Learned estimates of DFT results for known or invented materials (not first-principles results).

At the ML-DFT (r2SCAN) level, La2TaNb3O13 (space group #36) (for T = 300 K) shows an isotopically pure lattice thermal conductivity of 1.8 W/mK.
At the ML-DFT (r2SCAN) level, CoOF (space group P2/m) (at 300 K) shows an isotopically pure lattice thermal conductivity of 18 W/mK.
According to ML-r²SCAN+rVV10, CaAlTe3I3Cl5 (space group #2) (temperature: 300) has an average lattice thermal conductivity κL at 300 K without isotope scattering (Boltzmann transport equation, r2SCAN) of 0.5 W/mK.
According to ML-DFT (r2SCAN), Mg2ThO4 (space group #91) has an average lattice thermal conductivity κL at 300 K without isotope scattering (Boltzmann transport equation, r2SCAN) of 5 W/mK.
At the ML-DFT (r2SCAN) level, LiY4ClO6 (space group #14) shows an average lattice thermal conductivity κL at 300 K without isotope scattering (Boltzmann transport equation, r2SCAN) of 2.6 W/mK.
According to ML-DFT (r2SCAN), Cu2Be7ZnTe10 (space group #113) (temperature: 300) has an average lattice thermal conductivity κL at 300 K without isotope scattering (Boltzmann transport equation, r2SCAN) of 13 W/mK.
At the ML-r²SCAN+rVV10 level, FrRbSb3 (space group #69) shows an average lattice thermal conductivity κL at 300 K without isotope scattering (Boltzmann transport equation, r2SCAN) of 0.3 W/mK.
At the ML-DFT (r2SCAN) level, BeZnGa2As2Te2 (space group #3) (for T = 300 K) shows an isotopically pure lattice thermal conductivity of 19 W/mK.